Machine-learning estimates, not calculations

When a complex of substitutional Lu on the Al sublattice and Te in place of one N atom in wurtzite AlN is calculated with ML-estimated HSE06, the binding energy for E_F pinned at the valence band's top is 0.72 eV.

We ran estimated HSE06 on In occupying one Y site with the C_Y substitutional defect as its nearest neighbour in bixbyite Y2O3 and found that its stabilization energy of the pair in C_Y(-3) + In_Y(0) → C_Y–In_Y(-3) is 0.56 eV.

When a complex of a phosphorus substitutional and the vanadium interstitial in diamond cubic Si (space group Fd-3m) is calculated with ML-estimated HSE06, the pair binding energy for Fermi energy at the valence band edge (positive if bound) is -0.73 eV.

We ran estimated HSE06 on substitutional O on the Si site next to the S_Si substitutional defect in 4H-SiC and found that its fixed-charge binding energy for O_Si(0) + S_Si(+2) → O_Si–S_Si(+2) is 1.2 eV.

When W on In's site next to Y on Ga's site in InGaZnO4 (space group P2/m) (an ordered alloy) is calculated with ML-HSE06, the energy lowering upon pairing, W_In(+2) + Y_Ga(0) → W_In–Y_Ga(+2) is 0.15 eV.

When the Si-on-Cd substitution immediately neighbouring F at a site normally held by Te in zinc-blende CdTe is calculated with surrogate HSE06, the binding energy for E_F pinned at mid-gap is -0.06 eV.

We ran estimated HSE06 on a complex of a single Be interstitial and an interstitial Be atom at nearest-neighbour separation in wurtzite GaN (space group P63mc) and found that its binding energy (positive if they attract) (Be_i(+2) + Be_i(+2) → Be_i–Be_i(+4)) is -1.53 eV.

We ran ML-predicted HSE06 on Lu replacing a Hf atom paired with Mo replacing a Hf atom in monoclinic HfO2 (space group P21/c) and found that its binding energy in the neutral charge state is 3.05 eV.

We ran ML-predicted HSE06 on the N_P-K_i pair in 3C-GaP and found that its binding energy (positive if they attract) (Fermi level at the conduction band's bottom) is 0.25 eV.

When the nearest-neighbour configuration of substitutional Se on the O site and the Si-on-Al substitution in alpha-Al2O3 (space group R-3c) is calculated with ML-estimated HSE06, the charge-conserving binding energy for Se_O(0) + Si_Al(-1) → Se_O–Si_Al(-1) is 1.05 eV.

We ran surrogate HSE06 on a V_S vacancy beside a Sr_W substitution in bulk 2H-WS2 and found that its binding energy (positive if they attract) (Sr_W(-2) + v_S(0) → Sr_W–v_S(-2)) is 0.73 eV.

When a single Ca atom replacing Si paired with a single N vacancy at nearest-neighbour distance in β-Si3N4 is calculated with ML-predicted HSE06, the charge-conserving binding energy for Ca_Si(-2) + v_N(-1) → Ca_Si–v_N(-3) is 0.6 eV.